## Ibam Ba2ZnAs2(010) on P63/mmc BN(0001)
ML-r²SCAN+rVV10 with HSE06 band edges results
valence offset (film less substrate): 3.99 eV

## SiO₂(101) (P4₁2₁2)/tetragonal Ga₂AsP(100) [zincblende (110)], coincidence cell 2
ML-r²SCAN+rVV10 with HSE06 band edges results
valence offset (film less substrate): -3.60 eV

## rhombohedral RbDyO₂(101̄4)/rhombohedral RbSmO₂(101̄4)
ML-r²SCAN+rVV10 with HSE06 band edges results
remark: 4f levels left out
valence offset (film less substrate): -0.02 eV

## trigonal CaZn₂As₂(101̄1)/monoclinic NdNbO₄(110)
ML-r²SCAN+rVV10 with HSE06 band edges results
remark: 4f levels left out
valence offset (film less substrate): 3.81 eV